Estimates, from a fitted model

ML-estimated band gap E_g [eV]
Nb0.5V0.5AuS4, 1.02
Ba2As0.7Sb1.3S5, 1.82
Sb0.08Bi0.92SeBr, 1.55
S0.25Te0.75, 0.83
WSe0.01S1.99, 2.05
Bi2SCl2O11, 4.42
AgGaHo4Se8, 1.80
AgCu3MoTe4, 0.93
Ba2Br2CuO2, 2.02
I-42m Li2SrSiS4, 4.35
ordered TlIn0.5Al0.5Se2, 1.59
Ca5Nb4O15, 4.06
LaSbS0.6Se1.4O, 1.00
ScCoO3, 1.72
sodium hexachlorotitanate, 2.60
ZnGa2Cl8, 5.68
BaAgSbSe3, 1.57
Ti4Mn2AlCuO10, 1.22
SnGeSe3, 1.55
Na3AlB2O6, 5.32
La0.8Ga0.2N, 1.80
Zn2Mo0.6W2.4O8, 1.76
La0.5Bi0.7Co2.7TaO7.31, 2.06
LiS6, 2.39